compound  symmetry  system  functional  remark  result
Ac4CsTe3  Cmmm, no. 65  (2 0 1) face  an ML model of the study of adsorption in HSE06+D4 (starting from r²SCAN's structures)  -  adsorption energy of H by HSE06+D4 -0.68 eV
two-layer CdBr2 slab  -  -  ML-r²SCAN+rVV10  this method failed a lab check  work of separation 0.185 J/m²